Values estimated by a neural network for possibly hypothetical materials (not calculations):

| Formula | Space group | System | Theory | Remark | VBM depth below vacuum [eV] |
|---|---|---|---|---|---|
| rhombohedral SnCsP₃ | #166 | (0001) surface, from the bulk band edges | ML-r2SCAN | - | 2.44 |
| triclinic NiCo₄O₁₀·4H₂O | #2 | (100) surface, from the bulk band edges | ML-HSE06 | - | 7.60 |
| Ag2W2O7 | P-1 | (-111) surface, from the bulk band edges | ML-r2SCAN | - | 6.61 |
| orthorhombic LaCl₃ | #63 | (010) surface, from the bulk band edges | ML-r²SCAN+rVV10 | - | 7.93 |
| triclinic C₁₂H₁₂Br₂N₂Zn | #2 | (012̄) surface, from the bulk band edges | ML-HSE06 | - | 6.62 |
| Sr3ZrAl2Ge3O14 | P-1 | (01-1) surface, from the bulk band edges | ML-r2SCAN | - | 7.21 |
| BaSm2PdO5 | P4/mbm | (100) surface, from the bulk band edges | ML-r2SCAN | 4f levels left out | 3.04 |
| orthorhombic Sn₂Ba₃O₇ | #63 | (001) surface, from the bulk band edges | ML-r2SCAN | - | 5.93 |